Learned estimates of DFT results for possibly hypothetical materials (not calculations)

When non-crystalline indium tungsten yttrium oxide (In$_{0.53}$W$_{0.28}$Y$_{0.19}$O$_{1.92}$) is calculated with ML-r2SCAN+rVV10 (remark: a learned potential made the glass), the Young's modulus is 84 GPa. We ran ML-DFT (r2SCAN) on amorphous Co73B24C3 (remark: a learned potential made the glass; the modulus is about 15% above a fully relaxed glass's) and found that its Young's modulus is 191 GPa. We ran ML-DFT (r2SCAN) on a-Co-B-P-Sc (18 at.% B, 13 at.% P and 8 at.% Sc, balance Co) (remark: a learned potential made the glass; the modulus is about 15% above a fully relaxed glass's) and found that its Young's modulus is 172 GPa. We ran ML-DFT (r2SCAN) on a-Ni-Hf-Ge (22 at.% Hf and 5 at.% Ge, balance Ni) (remark: a learned potential made the glass; the modulus is about 15% above a fully relaxed glass's) and found that its Young's modulus is 121 GPa. We ran ML-r2SCAN+rVV10 on amorphous Ga55Te23Sn22 oxide (remark: a learned potential made the glass) and found that its Young's modulus is 94 GPa. When non-crystalline HfZrMgON (15.6 at.% Hf, 13.8 at.% Zr, 6.9 at.% Mg, 59.2 at.% O and 4.5 at.% N) is calculated with ML-r2SCAN+rVV10 (remark: a learned potential made the glass), the Young's modulus is 143 GPa. When amorphous Zr63Pt22C15 at 2.881 g/cm³ is calculated with ML-r2SCAN+rVV10 (remark: a learned potential made the glass), the Young's modulus is 137 GPa. When non-crystalline boron titanium oxide (B$_{0.93}$Ti$_{0.07}$O$_{1.535}$) is calculated with ML-r2SCAN+rVV10 (remark: a learned potential made the glass), the Young's modulus is 35.6 GPa. When amorphous N83Hf17 oxynitride with 84% N is calculated with ML-r2SCAN+rVV10 (remark: a learned potential made the glass), the Young's modulus is 47.7 GPa. When amorphous Hf83La8Y6Al3 oxide is calculated with ML-r2SCAN+rVV10 (remark: a learned potential made the glass), the Young's modulus is 140 GPa. When non-crystalline aluminum silicon boron oxide (Al$_{0.61}$Si$_{0.22}$B$_{0.17}$O$_{1.61}$) is calculated with ML-r2SCAN+rVV10 (remark: a learned potential made the glass), the Young's modulus is 105 GPa. When non-crystalline C-B-N (23 at.% B and 8 at.% N, balance C, mass density 3.259 g cm⁻³) is calculated with ML-r2SCAN+rVV10 (remark: a learned potential made the glass), the Young's modulus is 690 GPa. When non-crystalline tin indium zirconium oxide (Sn$_{0.87}$In$_{0.07}$Zr$_{0.06}$O$_{1.965}$) is calculated with ML-r2SCAN+rVV10 (remark: a learned potential made the glass), the Young's modulus is 128 GPa. We ran ML-r2SCAN+rVV10 on non-crystalline InBON (25.4 at.% In, 17.7 at.% B, 41.6 at.% O and 15.4 at.% N) (remark: a learned potential made the glass) and found that its Young's modulus is 96 GPa. When amorphous Si16Ta18Te66 is calculated with ML-r2SCAN+rVV10 (remark: a learned potential made the glass), the Young's modulus is 24.6 GPa. When a-(Ga₂O₃)₀.₃₁₆(SnO₂)₀.₅₇₉(GeO₂)₀.₁₀₅ is calculated with ML-r2SCAN+rVV10 (remark: a learned potential made the glass), the Young's modulus is 125 GPa. We ran ML-r2SCAN+rVV10 on amorphous Si52O30Ni11H7 at 2.353 g/cm³ (remark: a learned potential made the glass) and found that its Young's modulus is 104 GPa. We ran ML-r2SCAN+rVV10 on non-crystalline zirconium hafnium aluminum oxide (Zr$_{0.63}$Hf$_{0.25}$Al$_{0.12}$O$_{1.94}$) (remark: a learned potential made the glass) and found that its Young's modulus is 143 GPa. We ran ML-r2SCAN+rVV10 on amorphous K62Si38 oxynitride with 25% N (remark: a learned potential made the glass) and found that its Young's modulus is 42.1 GPa. When non-crystalline zinc indium germanium oxide (Zn$_{0.58}$In$_{0.23}$Ge$_{0.19}$O$_{1.305}$) is calculated with ML-r2SCAN+rVV10 (remark: a learned potential made the glass), the Young's modulus is 91 GPa. When non-crystalline ZrYON (25.6 at.% Zr, 14.4 at.% Y, 34.8 at.% O and 25.2 at.% N) is calculated with ML-r2SCAN+rVV10 (remark: a learned potential made the glass), the Young's modulus is 130 GPa. When amorphous Hf78Y14Ge8 oxide is calculated with ML-r2SCAN+rVV10 (remark: a learned potential made the glass), the Young's modulus is 139 GPa. When non-crystalline aluminum zirconium hafnium oxide (Al$_{0.39}$Zr$_{0.39}$Hf$_{0.22}$O$_{1.805}$) is calculated with ML-r2SCAN+rVV10 (remark: a learned potential made the glass), the Young's modulus is 147 GPa. We ran ML-r2SCAN+rVV10 on amorphous Fe37Si21Sn22In20 oxide (remark: a learned potential made the glass) and found that its Young's modulus is 97 GPa. When non-crystalline P-Nb-B (36 at.% Nb and 20 at.% B, balance P) is calculated with ML-DFT (r2SCAN) (remark: a learned potential made the glass; the modulus is about 15% above a fully relaxed glass's), the Young's modulus is 159 GPa. We ran ML-r2SCAN+rVV10 on non-crystalline aluminum zirconium lanthanum oxide (Al$_{0.68}$Zr$_{0.19}$La$_{0.13}$O$_{1.595}$) (remark: a learned potential made the glass) and found that its Young's modulus is 130 GPa. When non-crystalline Te-Sn-O (cation ratio Te:Sn = 54:46) is calculated with ML-r2SCAN+rVV10 (remark: a learned potential made the glass), the Young's modulus is 66 GPa. When amorphous Si54Hf37Al9 oxide is calculated with ML-r2SCAN+rVV10 (remark: a learned potential made the glass), the Young's modulus is 86 GPa. When non-crystalline tin aluminum indium oxide (Sn$_{0.46}$Al$_{0.37}$In$_{0.17}$O$_{1.73}$) is calculated with ML-r2SCAN+rVV10 (remark: a learned potential made the glass), the Young's modulus is 138 GPa. We ran ML-r2SCAN+rVV10 on non-crystalline germanium bismuth aluminum oxide (Ge$_{0.9}$Bi$_{0.07}$Al$_{0.03}$O$_{1.95}$) (remark: a learned potential made the glass) and found that its Young's modulus is 42.3 GPa. When non-crystalline S-Se-As-Ge (24 at.% Se, 17 at.% As and 13 at.% Ge, balance S) is calculated with ML-r2SCAN+rVV10 (remark: a learned potential made the glass), the Young's modulus is 13.0 GPa. When non-crystalline silicon aluminum titanium oxide (Si$_{0.66}$Al$_{0.28}$Ti$_{0.06}$O$_{1.86}$) is calculated with ML-r2SCAN+rVV10 (remark: a learned potential made the glass), the Young's modulus is 75 GPa.